Compound, Symmetry, Method, Surface energy γ [J m-2]
RaAc2SiSe2 (10-13) surface, P-3m1, ML-r2SCAN+rVV10, 0.72